Estimated by a model fitted to DFT

estimated r2SCAN run on Ga2O3 in C2/m, C interstitial [+2], β-phase finished: migration enthalpy = 1.33 eV